Approximate values: calculated results with some random noise added.

Within approximate HSE06, the pairing energy for (Ge_Al–V_N)^• formed from Ge_Al^• + V_N^× (positive means attraction) for substitutional Ge on the Al site paired with a N-site vacancy (GeAl–VN) in AlN comes to 1.25 eV.
According to approximate PBE0, the pairing energy for (C_Al–Si_Al)^× formed from C_Al′ + Si_Al^• (positive means attraction) for C on Al's site next to Si on Al's site in alpha-Al2O3 (R-3c) equals about 0.8 eV.
Method: approximate PBE0; property: pairing energy for (Si_Al–N_i)′′ formed from Si_Al^• + N_i′′′ (positive means attraction); structure: substitutional Si on the Al site paired with a native N interstitial (Si_Al–N_i) in AlN (remark: the host may rearrange around Si_Al–N_i(-2)); value: 1.8 eV.
The approximate HSE06 value of the pairing energy for (C_As–Si_Ga)^× formed from C_As′ + Si_Ga^• (positive means attraction) for C on As's site next to Si on Ga's site in CuAu-I ordered InGaAs2 (P-4m2, an ordered alloy) (remark: C_As–Si_Ga(0) can rearrange into a lower defect) is 0.74 eV.
The table lists the approximate r2SCAN pairing energy for (Sc_Hf–Ti_Hf)′ formed from Sc_Hf′ + Ti_Hf^× (positive means attraction) for substitutional Sc on the Hf site paired with substitutional Ti on the Hf site (ScHf–TiHf) in ferroelectric orthorhombic HfO2 as about 0.2 eV.
At the approximate HSE06 level, the pairing energy for E_F = E_v + E_g/2 (positive means attraction) for substitutional B on the Si site paired with substitutional C on the O site (BSi–CO) in alpha-quartz SiO2 (P3221) is about 2.06 eV.
Checked the approximate r2SCAN pairing energy for (Cl_S–H_i)^•• formed from Cl_S^• + H_i^• (positive means attraction) for substitutional Cl on the S site paired with H at an interstitial site (Cl_S–H_i) in tungstenite (WS2) (P63/mmc) and got about -0.72 eV.
Entry for substitutional O on the S site paired with a W-site vacancy (OS–VW) in 2H-WS2 (P63/mmc) (remark: O_S–v_W(-3) may not be converged; v_W(-3) may not be converged): approximate HSE06 pairing energy for (O_S–V_W)′′′ formed from O_S^× + V_W′′′ (positive means attraction) = about 0.57 eV.
According to approximate HSE06, the pairing energy for n-type limit, E_F = E_c (positive means attraction) for substitutional vanadium on the Si site paired with a C-site vacancy in 4H-SiC (P63mc) equals 2.21 eV.
The table lists the approximate PBE0 pairing energy for (Ga_Ge–Ga_Ge)^× formed from Ga_Ge^× + Ga_Ge^× (positive means attraction) for Ga on Ge's site next to Ga on Ge's site in rutile GeO2 (P42/mnm) as -0.17 eV.
